Machine-learning estimates, not calculations

Task: estimate the ML-predicted r²SCAN+rVV10 result for Ba(110) deposited on brookite-structured TiO2(110) (remark: this method failed a lab check: a work of adhesion's change between two substrates).
Answer: work of interfacial separation per unit area 1.99 J/m²